Estimates, from a fitted model

Each compound, then its ML-estimated band gap [electron volts]
TmCuO3, 1.45
Cs₅Sb₀.₃Y₀.₇P₄Se₁₂, 2.16
Al₀.₆₄In₀.₁₃Ga₀.₂₃N₀.₉C₀.₁, 3.74
In₂GeBaS₆, 2.92
AgNdGeO4 [Ama2], 3.23
K₃Ta₂TeS₁₁, 2.09
Hf₀.₇₈Ta₀.₅N₀.₂₂O₁.₅, 1.72
YbSmS₃, 1.77
Hg₃S₄, 1.80
LaV(SeO₄)₂, 2.79
Sr₂FeNbO₆, 2.12
SnCd7As4Br6, 1.88
Cs2Ti0.1Sn0.9I6, 1.12
CsAgGe0.99Si0.01S3, 2.60
Cs₂KBi₀.₃Sb₀.₇Br₆, 2.37
NiTe₀.₄W₀.₆O₄, 2.78